crystal	theory	remark	formation energy [eV/atom]
amorphous Si50La41Al9 oxynitride with 23% N	ML-r2SCAN	a learned potential made the glass	-2.85
amorphous Te55Mg28Y17 oxynitride with 36% N	ML-r2SCAN	a learned potential made the glass	-1.59
amorphous Te-As-Si (14 at.% As and 4 at.% Si, balance Te)	ML-r2SCAN+D3	a learned potential made the glass	0.12
amorphous Ge14Ga5As81	ML-r2SCAN+D3	a learned potential made the glass	-0.08
amorphous Te-Ge-Ga (11 at.% Ge and 4 at.% Ga, balance Te)	ML-r2SCAN+D3	a learned potential made the glass	0.06
amorphous scandium tantalum silicon oxide (Sc0.36Ta0.33Si0.31O1.985)	ML-r2SCAN	a learned potential made the glass	-3.16
amorphous Sc69Si31 oxynitride with 16% N	ML-r2SCAN	a learned potential made the glass	-3.08
amorphous Mg40S37Sc12Al11 oxide	ML-r2SCAN	a learned potential made the glass	-2.81
amorphous Se-As-Ga-Sb (32 at.% As, 9 at.% Ga and 6 at.% Sb, balance Se)	ML-r2SCAN+D3	a learned potential made the glass	-0.15
amorphous SiLaON (33.2 at.% Si, 1.7 at.% La, 57.3 at.% O and 7.8 at.% N)	ML-r2SCAN	a learned potential made the glass	-2.68
amorphous S-Te-Ge-Sb (20 at.% Te, 15 at.% Ge and 7 at.% Sb, balance S)	ML-r2SCAN+D3	a learned potential made the glass	-0.12
amorphous Ge40Ga9Te51	ML-r2SCAN+D3	a learned potential made the glass	0.00
amorphous magnesium silicon yttrium oxide (Mg0.74Si0.21Y0.05O1.235)	ML-r2SCAN	a learned potential made the glass	-2.94
amorphous germanium strontium aluminum oxide (Ge0.51Sr0.37Al0.12O1.57)	ML-r2SCAN	a learned potential made the glass	-2.63
amorphous Se-Si-Ge (16 at.% Si and 8 at.% Ge, balance Se)	ML-r2SCAN+D3	a learned potential made the glass	-0.22
amorphous S-Ga-Se (15 at.% Ga and 14 at.% Se, balance S)	ML-r2SCAN+D3	a learned potential made the glass	-0.16
amorphous Se-As-Te-Ge (34 at.% As, 19 at.% Te and 12 at.% Ge, balance Se)	ML-r2SCAN+D3	a learned potential made the glass	0.00
amorphous yttrium silicon magnesium oxide (Y0.53Si0.35Mg0.12O1.615)	ML-r2SCAN	a learned potential made the glass	-3.41
Ga-Sb-Ge glass (18 at.% Sb and 15 at.% Ge, balance Ga)	ML-r2SCAN+D3	a learned potential made the glass	-0.27
amorphous Sb32Ga10S58	ML-r2SCAN+D3	a learned potential made the glass	-0.31
amorphous S-Ga (42 at.% Ga, balance S)	ML-r2SCAN+D3	a learned potential made the glass	-0.78
amorphous silicon tantalum titanium oxide (Si0.61Ta0.2Ti0.19O2.1)	ML-r2SCAN	a learned potential made the glass	-2.94
amorphous Se46Y30Sc24 oxide	ML-r2SCAN	a learned potential made the glass	-2.58
amorphous Si85Tm15 oxide	ML-r2SCAN	a learned potential made the glass	-2.96